Machine-learning estimates for known or invented materials.

Crystal & Space group & System & Method & Remark & Result \\
\hline
amorphous boron zinc phosphorus oxide (Zn/(B+Zn+P) = 0.29, P/(B+Zn+P) = 0.15) & - & - & ML-r2SCAN & a learned potential made the glass & static dielectric constant 5.9 \\
Pd$_6$SnTe$_2$ & I4mm & - & ML-r2SCAN & - & K$_0$ 108 GPa \\
Y$_3$RuO$_6$(01$\bar{1}$2) slab & R$\bar{3}$ & from the bulk band edges & ML-HSE06 & - & ionization potential (IP) 4.2 eV \\
BiTa$_7$V$_7$ReO$_{40}$ & P1 & - & ML-r2SCAN & - & formation energy per atom -2.6 eV per atom \\
Zr(0001) bonded to Y$_2$O$_3$(110) & - & - & ML-r²SCAN+rVV10 with HSE06 band edges & - & electron Schottky barrier 1.3 eV \\
SnMoO5 & Pbcn & (130) surface & ML-r2SCAN & - & ionization potential (IP) 8.0 eV \\
Fm-3m NbN(100) on C2221 Y3TaO7(010) & - & - & ML-r²SCAN+rVV10 with HSE06 band edges & this method failed a lab check & electron Schottky barrier 1.2 eV \\
yttrium molybdate & C2/c & - & ML-r²SCAN+U & - & effective mass of a hole (m*$_h$) 7 m0 \\
Mn$_2$AlCr$_2$Ir & P4$_2$/mnm & - & ML-r2SCAN & - & K$_0$ 122 GPa \\
amorphous Ge29As18Ga5Se42Te6 & - & - & ML-r²SCAN+D3 & a learned potential made the glass & predicted band gap E$_g$ excluding band-tail states 1.4 eV \\
Tl$_4$TiO$_4$ & P4$_2$/n & - & ML-r2SCAN & - & static relative permittivity 19 \\
Sr$_3$Mg$_7$AlZn$_5$ & P2$_1$/c & - & ML-r2SCAN & - & K$_0$ 37 GPa \\
ZnAg$_4$Ir$_2$Pd & Imm2 & - & ML-r2SCAN & - & plasma frequency 4.9 eV \\
bilayer P & - & - & ML-r²SCAN+rVV10 & this method failed a lab check & W$_{sep}$ 0.37 J/m^2 \\
amorphous SiO2/HfO2 with an oxide layer of 75% Ag and 25% Li & - & - & ML-r2SCAN & a learned potential made the glass; this method failed a lab check; the HfO2 is largely crystalline & threshold voltage shift ΔV$_{th}$ -0.98 V \\
Sc(0001) bonded to ReB$_2$(11$\bar{2}$0) & - & - & ML-r²SCAN+rVV10 & this method failed a lab check & ideal work of separation 5.0 J/m^2 \\
amorphous Ba45Sb33In22 oxide & - & - & ML-r²SCAN+rVV10 & a learned potential made the glass & density ρ 5.7 g cm⁻³ \\
tetragonal Mo$_2$N(001) on top of orthorhombic La$_3$TaO$_7$(001) & - & - & ML-r²SCAN+rVV10 with HSE06 band edges & this method failed a lab check & electron Schottky barrier 1.5 eV \\
Ca$_5$Sb$_3$/4H-SiC(000$\bar{1}$) metal-semiconductor junction & - & - & ML-r2SCAN & - & γ$_{int}$ 1.8 J/m^2 \\
ZnSe/ZnMgSe (Zn fraction 0.9375) heterojunction, pseudomorphic on ZnSe(001) & - & - & ML-HSE06 with spin–orbit coupling & this method failed a lab check & VBO (ZnSe − Zn$_{0.9375}$Mg$_{0.0625}$Se) 0.0 eV \\
In$_{0.375}$Ga$_{0.625}$As$_{0.75}$P$_{0.25}$/MgSSe (Se fraction 0.6875) heterojunction, pseudomorphic on InP(001) & - & - & ML-HSE06 with spin–orbit coupling & this method failed a lab check & CBO (MgS$_{0.3125}$Se$_{0.6875}$ − In$_{0.375}$Ga$_{0.625}$As$_{0.75}$P$_{0.25}$) 0.9 eV \\
amorphous Co–Si–B (38 at.% Co, 30 at.% Si and 32 at.% B) & - & - & ML-r2SCAN & a learned potential made the glass & formation energy per atom -0.1 eV per atom \\
BiBaO$_2$Br & I4mm & - & ML-r²SCAN+rVV10 & - & formation energy per atom -2.2 eV per atom \\
Ca$_3$Al$_4$Ni$_2$Ag$_2$ & C2/m & - & ML-PBEsol & - & shear modulus 29 GPa \\